Values estimated by a neural network for possibly hypothetical materials (not calculations)

Compound; Space group; Functional; Predicted band gap [eV]
C13H16O3Mn; Cc; ML-DFT-HSE06; 4.33